Machine-learning estimates, not calculations

crystal; theory; remark; result
Nb3Au(111) [Pm-3n] on top of TiGa3(112) [I4/mmm]; ML-estimated r2SCAN+rVV10; -; work of separation per unit area 3.4 J m⁻²
SrRuO3(010) [Pnma] on top of AlGaAs2(100) [P-4m2] [zincblende (110)]; ML-estimated r2SCAN+rVV10; this method failed a lab check: work of separation; work of separation per unit area 1.6 J m⁻²
Pm-3m LaCd(100) on P4/nmm ZrS(001); ML-estimated r2SCAN+rVV10; -; work of separation per unit area 1.4 J m⁻²
PtSi(011) with a Sb(0001) overlayer; ML-estimated r2SCAN+rVV10; this method has passed no lab check, and failed one on pairs that react; interface separation energy 0.9 J m⁻²
BaMoO3(100) [Pm-3m] on top of FeSi(100) [P213]; ML-estimated r2SCAN+rVV10; this method failed a lab check: work of separation; work of separation per unit area 2.4 J m⁻²
Pnma SrH2(100) on R-3m RbHoS2(0001); ML-estimated r2SCAN+rVV10; -; work of separation per unit area 0.2 J m⁻²
La2O3(0001) [P-3m1] on top of InVO4(010) [Cmcm]; ML-estimated r2SCAN+rVV10; -; work of separation per unit area 0.8 J m⁻²
W2C(101) with a Pd(001) overlayer; ML-estimated r2SCAN+rVV10; this method has passed no lab check, and failed one on pairs that react; interface separation energy 4.4 J m⁻²
TiSi2(111) [Fddd] on top of Be(10-10) [P63/mmc]; ML-estimated r2SCAN+rVV10; -; work of separation per unit area 2.4 J m⁻²
FeB(001) [Pnma] on top of HoTl(110) [Pm-3m]; ML-estimated r2SCAN+rVV10; -; work of separation per unit area 3 J m⁻²
Rh(111) [Fm-3m] on top of In(101) [I4/mmm]; ML-estimated r2SCAN+rVV10; -; work of separation per unit area 3.3 J m⁻²
CoSn(0001) [P6/mmm] on top of TmTl(111) [Pm-3m]; ML-estimated r2SCAN+rVV10; -; work of separation per unit area 3 J m⁻²
Sr2B2O5(001) [P21/c] on top of CeO2(110) [Fm-3m]; ML-estimated r2SCAN+rVV10; -; work of separation per unit area 1.9 J m⁻²
Mg(10-10) [P63/mmc] on top of CdSe(110) [F-43m]; ML-estimated r2SCAN+rVV10; this method failed a lab check: work of separation; work of separation per unit area 0.9 J m⁻²
Pd3Sn(110) [Pm-3m] on top of YSi2(103) [I41/amd]; ML-estimated r2SCAN+rVV10; -; work of separation per unit area 3.2 J m⁻²
Ta3AlC2(0001) [P63/mmc] on top of MgF2(101) [P42/mnm]; ML-estimated r2SCAN+rVV10; this method failed a lab check: work of separation; work of separation per unit area 1.1 J m⁻²